Estimates, from a fitted model

Columns: ML-estimated bandgap [eV]; ML-estimated fusion temperature [kelvin]; ML-estimated Debye temperature θ_D [K]; ML-estimated atomic volume [Å³/atom]
Zn0.85S0.84Ga0.15P0.16: 2.72 1600 340 19.9
Na2La2GeS6: 3.10 1300 250 24
Cs2Hg2PtCl7.92Br0.08: 2.81 640 120 30
cubic In0.08Ga1.92O3 (space group No. 206): 4.70 2000 550 10.4
Ba2GdTa0.85Nb0.15O6: 4.38 2500 380 15.3
Mn0.8In2Zn0.2O4: 2.64 1900 410 12.8
In0.11Ga0.89As0.1P0.9: 2.15 1400 400 21
triclinic SrVGa2O13 (space group No. 2): 2.70 870 330 15.0